Please note that all values here are machine-learned estimates of the indicated method's results, not actual calculations or measurements. Some random noise has been added.

The ML-r2SCAN+rVV10 functional places the interfacial work of separation (both surfaces relaxed, impurity retained by the one that binds it more strongly) for an overlayer of Ni (111) on N-terminated Ta2N (11-21) with H at 12.7 atoms per nm² at the buried interface (remark: this method has passed no lab check, and failed one on pairs that react) at about 1.94 J m-2.
Evaluating the interface segregation energy for an extra S atom between lattice sites at the interface between V3Rh (relaxed from COD 1538188) and Ge (111) (remark: an idealized interface) with ML-DFT-r2SCAN gives -2.6 eV.
For the interfacial work of separation of an overlayer of Sn (100) on ZrSiO4 (101) with an amount of Al equivalent to 1 ML at the buried interface (remark: not checked against measurements), ML-DFT-r2SCAN yields about 1.11 J m-2.
For the association energy (positive means attraction) for neutral defects of Mn on N's site next to Pt on Si's site in Si2N2O (Cmc21), ML-DFT-HSE06 yields about 5.01 eV.
Q: What is the ML-DFT-r2SCAN interface segregation energy (referenced to the dopant inside the semiconductor, negative if the best interface site attracts it) for In substituting for Si located at the Si (001)/Rh boundary (remark: an idealized interface)? A: about -1.3 eV.
Applied to a film of RuAl (110) on MgAl2O4 (001) with H at a coverage of 0.15 ML at the interface (remark: not checked against measurements), ML-DFT-r2SCAN gives the interfacial work of separation (both surfaces relaxed, impurity retained by the one that binds it more strongly) as about 0.67 J m-2.
The short answer is that the ML-DFT-HSE06 Eb (positive means attraction) for neutral pair from neutral constituents for the Li–Sc complex (Li_Ga–Sc_Ga) in zinc-blende GaAs (No. 216) is 0.5 eV.
ML-DFT-r2SCAN predicts the interfacial segregation energy for Mg on the Ge sublattice at the buried interface of TaGe2-covered Ge (111) (remark: an idealized interface) to be about -1.6 eV.
Here the segregation energy (minimum dopant energy over interface sites minus its energy within the semiconductor) for the F interstitial at the interface of V3Si on Ge (001) (remark: an idealized interface) is given by ML-DFT-r2SCAN as -1.15 eV.
The ML-DFT-HSE06 number for the association energy (positive = bound) for neutral pair from neutral constituents of the Be_Ti-Cr_i complex in rutile TiO2 is 5.1 eV.
The table lists the ML-r2SCAN+rVV10 separation energy per unit area (after relaxation, impurity kept on the side that minimizes the energy) for the Cu (111)/baddeleyite-structured ZrO2 (-111) stack with 1.4e15 Mg atoms per square centimetre between the layers (remark: this method failed a lab check: a work of adhesion's change between two substrates) as 1.02 J m-2.
Our ML-DFT-r2SCAN estimate of the dopant segregation energy (positive if the dopant prefers the semiconductor interior to every interface site) for interstitial Ti sitting between the Rh2Sb film and the Si (001) surface (remark: an idealized interface) is -2.3 eV.
